| compound | space group | theory | remark | result |
|---|---|---|---|---|
| Ca4Al4Ga8PdPt3 | P3m1 | ML-r²SCAN | - | reflectance (633 nm) 59 % |
| TiMgMn | No. 74 | ML-r²SCAN | - | elastic constant (C66) 42 GPa |
| ScIrGa5 | No. 123 | ML-r²SCAN | - | interband ε2 (0.5 eV) 39 |
| MgCd3S4 | No. 115 | ML-rev-vdW-DF2 | - | volume 25 Å³ per atom |
| La2Al3Ag9Sn2As | R32 | ML-r²SCAN | - | interband ε2 (1 eV) 32 |
| magnesium fluorozirconate (MgZrF6) | No. 6 | ML-r²SCAN | - | vibrational free energy (600 K) -78 meV/atom |
| Sr11Y2Lu2In3 | No. 225 | ML-r²SCAN | probably metallic, and in good metals electrons carry most of the heat | minimum lattice thermal conductivity 0.32 W/(m K) |
| BeSiO3 | No. 148 | ML-HSE06+D3 | - | density 3.8 g/cm³ |